compound; symmetry; functional; elastic constant C12 [GPa]
Bi6 O12 S1; R-3; ML-DFT-r2SCAN; 54